Learned estimates of DFT results for real and hypothetical materials (not first-principles results).

Compound, Functional, Interface energy [J/m²]
SiGe(100)/vanadium interface, ML-r²SCAN, 0.22
indium arsenide (110)/Ir2Si interface, ML-r²SCAN, 1.06
6H-SiC(0001)/ErAu2 interface, ML-r²SCAN, 1.80
PdSn4 on SiGe(110), ML-r²SCAN, 0.65
Cr3Ge on CdZnTe2(110), ML-r²SCAN, 1.80
diamond(100)/YRh interface, ML-r²SCAN, 3.29
In2AsP(110)/Rh2Ge interface, ML-r²SCAN, 0.52
"silicon(110)/Er5Si3 interface, with interfacial Au", ML-r²SCAN, 0.22
Pd3B on AlGaN2(0001), ML-r²SCAN, 1.35
H-terminated diamond(110)/tantalum digermanide interface, ML-r²SCAN, 0.69
cadmium telluride (110)/erbium arsenide interface, ML-r²SCAN, 0.22
indium arsenide (100)/strontium monosilicide interface, ML-r²SCAN, -0.70
gallium nitride (0001)/hafnium digermanide interface, ML-r²SCAN, 0.56
zinc telluride (110)/ScCo2 interface, ML-r²SCAN, 0.47
β-Ga2O3(010)/tantalum diboride interface, ML-r²SCAN, 1.56
Os on AlGaSb2(110), ML-r²SCAN, 1.44
silicon(110)/titanium hydride interface, ML-r²SCAN, 0.95
β-Ga2O3(001)/nickel monoaluminide interface, ML-r²SCAN, -0.88
AlGaN2(0001)/strontium monosilicide interface, ML-r²SCAN, 1.01
aluminum antimonide (110)/scandium dodecaboride interface, ML-r²SCAN, 1.35
PdZn on diamond(111), ML-r²SCAN, 4.24
cadmium selenide (0001)/Ni4B3 interface, ML-r²SCAN, 1.37
Nb3Sn on GaP(001), ML-r²SCAN, 0.29
Hf2Si on GaN(000-1), ML-r²SCAN, -1.23